crystal; functional; interfacial dipole energy [eV]
film of fcc Al (100) on cubic PbSe (111); ML-r2SCAN+rVV10; 0.32
film of cubic GaP (100) on monoclinic Sr2B2O5 (100); ML-r2SCAN+rVV10; 2.55
film of cubic KMgF3 (100) on eulytite-type Bi4Ge3O12 (110); ML-r2SCAN+rVV10; -0.21
Pnma SrSnO3(010) on F-43m BP(100); ML-r2SCAN+rVV10; -1.38
film of rhombohedral LaAlO3 (01-12) on cubic LaAlO3 (110); ML-r2SCAN+rVV10; -1.26
Immm V3B4(001) on Fm-3m Li3Sb(100); ML-r2SCAN+rVV10; 2.22
film of rhombohedral KPrS2 (0001) on hexagonal CdSe (11-20); ML-r2SCAN+rVV10; -1.78
Fm-3m CaS(100) on Pnma LaRhO3(001), fit 3; ML-r2SCAN+rVV10; -0.48